Estimated by a model fitted to DFT

Formula  Functional  Ideal work of separation (W_sep) [J/m^2]
Cmcm HfGe2(010) on P-62m TaN(10-11)  estimated r²SCAN+rVV10  3.06